Formula & Symmetry & Theory & Electronic polarisability [Å³ per formula unit] \\
\hline
terbium strontium iridium oxide (Tb$_2$SrIrO$_6$) & P2/c & ML-PBEsol+U & 19.9 \\
BeMnSiO$_4$(OH) & P$\bar{1}$ & ML-r2SCAN & 9.0 \\
yttrium aluminum nitride (YAl$_7$N$_8$) & Cm & ML-r2SCAN & 22.8 \\
K2Cr2O7 & P-1 & ML-r2SCAN & 16.3 \\